Formula	Space group	Theory	Remark	Result
Y4GaTe2Se	P2/m, No. 10	ML-r2SCAN	-	bulk resistivity at room temperature 34.8 μΩ cm
Mn5Al2B2	Cmce, No. 64	ML-r2SCAN	-	plasma energy 1.97 eV
junction between Ca0.5Sr0.5SnO3 and LaSc0.75Ga0.25O3, pseudomorphic on LaGa0.25Sc0.75O3(001)	-	an ML model of a dielectric-dependent hybrid+SOC	this method failed a lab check	ΔEc (second layer relative to the first layer) 2.50 eV
amorphous SiO2/HfO2 with a mixed-oxide dipole layer (50% Lu, 50% Nb)	-	ML-r2SCAN	a learned potential made the glass; this method failed a lab check; the HfO2 is largely crystalline	Vt shift -0.066 V